CaCu$_7$O$_{14}$(101) surface (P2$_1$, no. 4), from the bulk band edges / ML-HSE06 / ionization energy: 7.15 eV
TaNi$_2$/Si (100) stack / ML-r2SCAN with HSE06 band edges (remark: this method failed a lab check) / electron barrier: 0.53 eV
Al$_{0.125}$Ga$_{0.875}$As/GaAs$_{0.75}$Sb$_{0.25}$ heterojunction, (001) orientation, at the in-plane lattice constant of InP / ML-HSE06 + spin-orbit coupling (remark: this method failed a lab check) / hole barrier from the first layer into the second: -0.21 eV
Al$_3$N$_5$NiSi (P2$_1$, no. 4), substitutional carbon on the nitrogen site / ML-r2SCAN with HSE06 band edges (remark: further charges may be stable) / transition level above valence band (0/-1): 1.60 eV
a-HfO$_2$-SiO$_2$ (molar ratio 57:43) / ML-r2SCAN with HSE06's shift (remark: a learned potential made the glass; this method failed a lab check) / estimated Tauc gap: 5.88 eV
single-layer PdSe$_2$ supported on Ru (11$\bar{2}$0) / ML-r2SCAN+rVV10 / unrelaxed work of separation: 5.27 J/m²
a-In$_{27}$Cr$_{24}$P$_{13}$Te$_{36}$ (at.%) / ML-r2SCAN+rVV10 (remark: a learned potential made the glass) / formation energy: -0.15 eV/atom
AsFeSe (P2$_1$/c, no. 14) / ML-r2SCAN+rVV10 / mean lattice thermal conductivity with one isotope of each element at 300 K by the Boltzmann equation in r2SCAN: 28.3 W/(m K)